Estimated by a model fitted to DFT

fcc Cu(100)/tetragonal CuAlS2(110) stack by surrogate r²SCAN+rVV10 (remark: this method failed a lab check: work of separation) → interfacial work of separation 1.3 J m⁻²